Machine-learning estimates, not calculations

Compound & Theory & Remark & Result \\
\hline
zirconium molybdate (001) (C2/c)/selenium(10-10) (P3₁21) & surrogate r²SCAN+rVV10 & - & ideal work of separation (W_sep) 0.24 J m-2 \\
Ru₅Si₃(110) (Pbam)/magnesium iodide (0001) (P-3m1) & surrogate r²SCAN+rVV10 & this method failed a lab check: work of separation & ideal work of separation (W_sep) 0.52 J m-2 \\
CoGa(110) (Pm-3m)/cesium lead bromide (010) (Pnma) & surrogate r²SCAN+rVV10 & this method failed a lab check: work of separation & ideal work of separation (W_sep) 0.62 J m-2 \\
PtSb(10-10) (P6₃/mmc)/PtTe(0001) (R-3m) & surrogate r²SCAN+rVV10 & - & ideal work of separation (W_sep) 0.54 J m-2 \\
nickel monoaluminide (110) on top of lithium niobate-structured lithium tantalate (11−20) & surrogate r²SCAN+rVV10 & this method failed a lab check: a work of adhesion's change between two substrates & separation work 0.95 J m-2 \\
Fm-3m ZrB12(111) on P63/mmc Mg(10-10) & surrogate r²SCAN+rVV10 & - & ideal work of separation (W_sep) 3.95 J m-2 \\
P6222 NbSi2(10-10) on Pm-3m LaAlO3(110) & surrogate r²SCAN+rVV10 & this method failed a lab check: work of separation & ideal work of separation (W_sep) 1.78 J m-2 \\
nickel subsulfide (10-11) (R32)/gadolinium antimonide (100) (Fm-3m) & surrogate r²SCAN+rVV10 & - & ideal work of separation (W_sep) 1.59 J m-2 \\